The numbers that follow are not calculations or measurements: all are machine-learned estimates of what the specified method would give. Some random noise has been added.

The pair binding strength (energy by which the neutral pair lies below its separate neutral constituents) obtained with estimated HSE06 for the 1NN complex of the Y-on-Ge substitution with the B interstitial in Ge is 3.2 eV.
The predicted pair binding energy (neutral charge states, negative if unbound) for a pair of adjacent defects in SiGe comprising interstitial Cu and Fe at a site normally held by Si, using estimated HSE06, is about 2.0 eV.
Our estimated HSE06 estimate of the pair binding energy (energy of the isolated neutral defects minus that of the neutral pair) for the Sb-on-Si substitution immediately neighbouring Bi on the Si sublattice in SiGe, ordered as zinc blende (the real alloy is random) is 0.38 eV.
Using estimated HSE06, we find that the incremental interstitial binding energy for the defect in germanium made by adding a single C interstitial to the vacancy-dopant cluster As4V (remark: all defects neutral) is 0.45 eV.
